Every entry in this file is a machine-learned estimate of what the listed functional would return, not a calculated or measured result. Some random noise has been added.

ML-r2SCAN predicts the energy of segregation (dopant at the optimal interface site minus dopant in the semiconductor) for the Cr/Ge(001) heterointerface hosting the B-on-Ge substitution (remark: an idealized interface) to be about -0.69 eV.
Within the ML-r2SCAN approximation, the work of separation after relaxation for Bi(0001) bonded to NiSi2(110) (fluorite structure) with Cl at an areal density of 13.9 nm^-2 in between (remark: not checked against measurements) takes the value 1.07 J/m2.
For an extra Fe atom between lattice sites with an extra Sc atom between lattice sites as its nearest neighbour in Si (Fd-3m), ML-HSE06 gives the pairing energy (isolated neutral defects minus neutral pair, positive if bound) as 1.1 eV.
Modelling an interstitial Hf atom at an interface site in the Zr5Ge3 (Mn5Si3 type)/Si(111) stack (remark: an idealized interface) with ML-r2SCAN, one finds that the segregation energy per dopant atom is -3.1 eV.
